Estimated by a model fitted to DFT

monoclinic Ni$_5$Ge$_3$(100)/orthorhombic BaAg$_2$(011) by surrogate r²SCAN+rVV10 => work of separation W$_{sep}$ 1.98 J/m^2
cubic CdTe(110)/tetragonal CaHBr(001) by surrogate r²SCAN+rVV10 => work of separation W$_{sep}$ 0.17 J/m^2
P4132 Mo3Al2C(100) on Pm-3m SrMg(100) by surrogate r²SCAN+rVV10 => work of separation W$_{sep}$ 2.71 J/m^2
V(110)/Ni$_2$B(112) interface by surrogate r²SCAN+rVV10 (remark: this method has passed no lab check, and failed one on pairs that react) => work of separation W$_{sep}$ 5.41 J/m^2
tetragonal FePd(101)/cubic Cu(111) by surrogate r²SCAN+rVV10 => work of separation W$_{sep}$ 3.28 J/m^2
monoclinic NbSb$_2$(10$\bar{1}$)/hexagonal Os(10$\bar{1}$0) by surrogate r²SCAN+rVV10 => work of separation W$_{sep}$ 2.76 J/m^2
Tl(0001)/MgTiO$_3$(0001) interface by surrogate r²SCAN+rVV10 (remark: this method failed a lab check: a work of adhesion's change between two substrates) => work of separation W$_{sep}$ 0.67 J/m^2
cubic ZrMo$_2$(110)/cubic Nb$_3$Au(100) by surrogate r²SCAN+rVV10 => work of separation W$_{sep}$ 4.58 J/m^2
cubic HfRu(110)/tetragonal ZnF$_2$(110) by surrogate r²SCAN+rVV10 (remark: this method failed a lab check: work of separation) => work of separation W$_{sep}$ 1.61 J/m^2
F-43m BN(110) on Pca21 HfO2(110) by surrogate r²SCAN+rVV10 => work of separation W$_{sep}$ 2.58 J/m^2
Pm-3n Nb3Te(100) on Fm-3m TbN(100) by surrogate r²SCAN+rVV10 (remark: this method failed a lab check: work of separation) => work of separation W$_{sep}$ 2.52 J/m^2
tetragonal TiAl$_3$(101)/cubic TiW(100) [bcc (100)] by surrogate r²SCAN+rVV10 => work of separation W$_{sep}$ 3.72 J/m^2